Crystal, Space group, Theory, Remark, Result
Ti6NbNi5, Cmmm, ML-r2SCAN meta-GGA, -, bulk elastic modulus 161 GPa
InGaAs (56.25% In)/In₀.₆₈₇₅Ga₀.₃₁₂₅As₀.₆₈₇₅P₀.₃₁₂₅ on InP(001), -, ML-HSE06+SOC, this method failed a lab check, valence band offset (In₀.₅₆₂₅Ga₀.₄₃₇₅As relative to In₀.₆₈₇₅Ga₀.₃₁₂₅As₀.₆₈₇₅P₀.₃₁₂₅) 0.11 eV